Calculated results with some random noise added

Q: What does approximate HSE give for the La-N pair (La_Hf–N_O) in monoclinic HfO2 (remark: La_Hf–N_O(+1) has rearranged away from the named sites; the host may rearrange around La_Hf–N_O(+1))?
A: The pairing energy for La_Hf⁻¹ + N_O⁺² ⇌ (La_Hf–N_O)⁺¹ (positive = bound) is 1 eV.